Estimates for ideal, clean interfaces

Compound; Method; Remark; Interface separation energy [J m⁻²]
P4132 Nb3Al2C(110) on P2/c ZnWO4(010); estimated r²SCAN+rVV10; this method failed a lab check: work of separation; 1.75
B2 SmRh(111) on B3 aluminum antimonide (110); estimated r²SCAN+rVV10; this method failed a lab check: work of separation; 2.26